Values estimated by a neural network for real and hypothetical materials (not first-principles results)

We ran ML-r²SCAN on the interface between Pt2Ga3 and GaAs(001) and found that its interface energy is 0.9 J/m².